Estimated by a model fitted to DFT

cubic ScAuSn (100) grown on cubic SrTe (100) by surrogate r2SCAN+rVV10 → ideal work of separation (W_sep) 1.2 J/m²
I41md NbP(001) on P63/mmc PtSb(10-10) by surrogate r2SCAN+rVV10 → ideal work of separation (W_sep) 2.6 J/m²
rhombohedral Ni3C (01-12) grown on hexagonal ScB2 (10-11) by surrogate r2SCAN+rVV10 → ideal work of separation (W_sep) 4.06 J/m²
cubic Pb (100) grown on cubic Mo (110) by surrogate r2SCAN+rVV10 → ideal work of separation (W_sep) 2.29 J/m²
cubic LaPt2 (111) grown on cubic TiRu (111) by surrogate r2SCAN+rVV10 → ideal work of separation (W_sep) 3.47 J/m²
Rh (111) bonded to TiSi (001) (FeB type) by surrogate r2SCAN+rVV10 (remark: this method has passed no lab check, and failed one on pairs that react) → separation work 4.47 J/m²
tetragonal MnIr (101) grown on cubic PbTiO3 (100) by surrogate r2SCAN+rVV10 (remark: this method failed a lab check: work of separation) → ideal work of separation (W_sep) 1.92 J/m²
R-3 YI3(0001) on Fm-3m PbSe(111) by surrogate r2SCAN+rVV10 → ideal work of separation (W_sep) 0.19 J/m²